Estimates for ideal, clean interfaces

Formula; Functional; Remark; Result
Pm-3m VRh3(110) on Fm-3m Au(111); surrogate r2SCAN+rVV10; -; work of separation per unit area 3.32 J m⁻²
Ti-terminated Ti3SiC2(0001)/Hf(0001) interface; surrogate r2SCAN+rVV10; this method has passed no lab check, and failed one on pairs that react; interface separation energy 4.08 J m⁻²
fcc Pt(100) on cubic GaSb(100); surrogate r2SCAN+rVV10; this method failed a lab check: work of separation; work of separation per unit area 3.63 J m⁻²
fcc Pt(100) on cubic ZnSe(100); surrogate r2SCAN+rVV10; this method failed a lab check: work of separation; work of separation per unit area 2.5 J m⁻²
NaTaO3(120)/Na(110) interface; surrogate r2SCAN+rVV10; this method failed a lab check: a work of adhesion's change between two substrates; interface separation energy 0.71 J m⁻²
hexagonal WB2(0001) on hexagonal NbSe2(0001); surrogate r2SCAN+rVV10; -; work of separation per unit area 2.53 J m⁻²
cubic LaPt2(110) on M'-GdTaO4(001); surrogate r2SCAN+rVV10; this method failed a lab check: work of separation; work of separation per unit area 1.44 J m⁻²
cubic HoTl(100) on hexagonal MoN(10-10); surrogate r2SCAN+rVV10; -; work of separation per unit area 3.71 J m⁻²
cubic Nb3Al2C(110) on fcc Rh(111); surrogate r2SCAN+rVV10; -; work of separation per unit area 4.97 J m⁻²
tetragonal NbP(101) on antiperovskite Ti3AlN(111); surrogate r2SCAN+rVV10; -; work of separation per unit area 3.85 J m⁻²
cubic Na2Se(110) on trirutile MgTa2O6(101); surrogate r2SCAN+rVV10; -; work of separation per unit area 0.73 J m⁻²
cubic BaTe(100) on hexagonal ZnO(10-10); surrogate r2SCAN+rVV10; -; work of separation per unit area 1.38 J m⁻²
Sc(0001) on TaN(110) (rock salt structure); surrogate r2SCAN+rVV10; this method has passed no lab check, and failed one on pairs that react; interface separation energy 4.18 J m⁻²
fcc Ag(111) on monoclinic SrAl4O7(001); surrogate r2SCAN+rVV10; this method failed a lab check: work of separation; work of separation per unit area 1.01 J m⁻²
cubic KTaO3(110) on monoclinic Ga2O3(100); surrogate r2SCAN+rVV10; -; work of separation per unit area 0.78 J m⁻²
tetragonal Zr5Te4(110) on rhombohedral SrCN2(01-12); surrogate r2SCAN+rVV10; this method failed a lab check: work of separation; work of separation per unit area 0.78 J m⁻²